Formula; Space group; Theory; Electron effective mass [electron masses]
Sr2MgAsP; Cmc21; ML-r²SCAN; 0.4
Br4I2K2Tc; C2/m; ML-r2SCAN+rVV10; 4
Ag2O9Te4; I-42d; ML-r²SCAN; 2.0
ordered BeSe0.75S0.25; Pmn21; ML-r2SCAN+rVV10, without spin-orbit coupling, over all directions; 0.4